Estimates, from a fitted model

# ML-estimated Debye temperature Θ_D [kelvins]; ML-estimated bulk modulus [GPa]
Cu0.54Pt0.46O: 314, 181
CuLuP2: 303, 112
Ni2MgP2: 414, 129
Gd6YbAsO13: 385, 143
DyPd1.9Ni0.1Pb (Fm-3m): 184, 104
GaGe2: 293, 58
ErZr2: 234, 70
AgCSeTa: 222, 102